Estimates, from a fitted model

For each compound: ML-estimated band gap [electron-volts]; ML-estimated bulk modulus [GPa]; ML-estimated volume per atom V₀ [Å³]
Rb₀.₆Cs₁.₄PbCl₆: 2.99 11 32
MgO₈P₂Sr₂: 7.22 80 13.4
Mg₃Mo₃O₂₀P₂Zn₃: 4.03 62 13.4
Sn3MoO6: 2.30 29 16.6
AgBa₂PSe₄: 2.11 40 28
Al₃Dy₂H₂O₁₁Yb₃: 2.44 140 11.1
AgNa₃O₄Sn: 2.74 58 14.9
GdKTe₃Zn: 1.98 23 33
SnS₁.₈₆Se₀.₁₄ [P3̄m1]: 2.02 31 23
BaMo₂O₈Zn: 3.87 50 15.5
Cd₀.₇₆Hg₀.₂₄Te: 0.77 40 33
Ce₃Ge₂In₉Se₂₀: 1.46 42 27
AgCu2PSe3.8S0.2: 1.48 64 22
LiReSe₄: 0.93 29 22
CeRh₂S₇V: 0.55 80 18.5
K₀.₉₅Rb₀.₀₅NbSe₂: 1.06 65 23